Estimates, from a fitted model

# ML-estimated melting point [kelvins]
Ni₄Cu₉ (Cmcm, orthorhombic) | 1300
Hg₂Sn | 380
TaGa12Te9Pb3 | 840
K₂ZnH₄ (potassium tetrahydridozincate) | 630
Cs2Sn(AsS3)2 | 790
Ta₃Ba₂RbO₁₀ | 1900
Sn₂Ti₃ErI₃O₈ | 1300
SnYbLaO₅ | 2300
Ga₂Ir₃ | 1700
WSeF₄ | 490
W₃Tl₂O₁₂ | 1000
Cd2BiPO6 | 1300
K3IO4 | 980
Rb₄Se₃Pd₃S₁₂ | 730
NH₉S₃ | 400
ZrBr1.615Cl1.615 | 750
TaEu₃O₇ | 2300
ZnNdCsSe₃ | 1400
NbH₅ | 480
GaScNa₂Cs₂O₅ | 1400
Rh3Tl2Se2 | 1100
LaMg₃Ho | 1000
Al4InAg3Te9 | 1100
Cs3MnSb3Cl20 | 580